Learned estimates of DFT results for materials that may not exist (not simulated directly).

At the ML-r2SCAN+rVV10 level, the (001) surface of tetragonal ordered Mg0.2Cd0.8S [I-4m2] shows a surface energy of 0.73 J/m2.